ML-r2SCAN+rVV10 gives monolayer MoSe2 on Ti(10-11) an unrelaxed work of separation W_sep of 2.52 J/m2.
ML-r2SCAN+rVV10 predicts that Fm-3m CaO(100) on P63mc AlN(10-10) (remark: this method failed a lab check) has an interfacial work of separation of 1.40 J/m2.
an ML model of the study of adsorption in HSE06 (starting from r2SCAN's structures) gives the (10-12) Ti15Mn2Ga9Ir10 surface (P63/mmc) an E_ads(H) from HSE06 of -1.01 eV.
ML-r2SCAN+U gives Zn2Mo3O8 (P63mc) a direction-averaged coefficient of linear thermal expansion (CLTE) at 300 K of 5.7 ×10⁻⁶ K⁻¹.
ML-r²SCAN predicts that GeO2-CaO-Ta2O5 glass (molar ratio 71.1:25.8:3.1) (remark: a learned potential made the glass) has a static k value of 9.4.
an ML model of a learned potential gives amorphous S87Y13 oxide a density of 3.07 g/cm3.
ML-r²SCAN gives amorphous Ta58Al42 oxide (remark: a learned potential made the glass) a static k value of 13.0.
ML-r2SCAN+rVV10 gives Y2O3-doped La2O3 glass (22 mol% Y2O3) (remark: a learned potential made the glass) a density of 5.97 g/cm3.